monoclinic barium molybdenum oxide BaMoO4 in P21/c, H_i
functional: ML-HSE06
remark: further charges may be stable
(+/0) level's depth below the conduction band minimum: 1.60 eV

monoclinic FO3PSn in P21/c, Gd_Sn
functional: ML-r²SCAN+rVV10 with HSE06 band edges
remark: further charges may be stable; 4f levels left out
(+/0) level's depth below the conduction band minimum: 1.18 eV

orthorhombic gadolinium magnesium scandium oxide GdMgScO4 in Pnma, La_Sc
functional: ML-HSE06
remark: further charges may be stable
(+/0) level's depth below the conduction band minimum: 4.95 eV

tetragonal ClDyO4Pr2 in P4/mmm, Sn_Pr
functional: ML-r²SCAN with HSE06 band edges
remark: further charges may be stable; 4f levels left out
(+/0) level's depth below the conduction band minimum: 2.63 eV

rhombohedral BO3Sc in R-3c, F_O
functional: ML-r²SCAN with HSE06 band edges
remark: further charges may be stable
(+/0) level's depth below the conduction band minimum: 0.80 eV

monoclinic ordered Al0.5In0.5As0.5P0.5 in Pm, As_i
functional: ML-HSE06
remark: further charges may be stable
(+/0) level's depth below the conduction band minimum: 1.11 eV

rhombohedral strontium titanium fluoride SrTiF6 in R-3, F_i
functional: ML-r²SCAN with HSE06 band edges
remark: further charges may be stable
(+/0) level's depth below the conduction band minimum: 6.13 eV

cubic cadmium beryllium selenide Cd3BeSe4 in P-43m, Al_Be
functional: ML-HSE06
remark: further charges may be stable
(+/0) level's depth below the conduction band minimum: 0.00 eV

BaMg5Bi4 in P-3m1, Cu on Mg's site
functional: ML-DD-RSH-CAM
remark: further charges may be stable
(+/0) level's depth below the conduction band minimum: 0.57 eV

triclinic As2PtSi3 in P1, Te_As
functional: ML-r²SCAN with HSE06 band edges
remark: further charges may be stable
(+/0) level's depth below the conduction band minimum: 0.00 eV

GaAlAs2 in I-42d, interstitial As
functional: ML-r²SCAN+rVV10 with HSE06 band edges
remark: further charges may be stable
(+/0) level's depth below the conduction band minimum: 1.24 eV

HgCd3S4 in Pmn21, interstitial S
functional: ML-HSE06
remark: further charges may be stable
(+/0) level's depth below the conduction band minimum: 1.13 eV